Compound & Space group & Method & Modulus of elasticity in shear [GPa] \\
\hline
rhombohedral Al3Ge2As3 & R3m & ML-r2SCAN meta-GGA & 45.7 \\